ML estimates for possibly hypothetical materials.

The (100) facet of Au3LaZn5 (P4mm) was studied in ML-DFT (r2SCAN), where its γ_surf equals 1.04 J/m².

CeLi3P2 (P-3m1) was studied in ML-r2SCAN+rVV10, quasi-harmonic to first order, where its mean linear thermal expansion coefficient at 300 K from r2SCAN equals 19.1 ppm/K.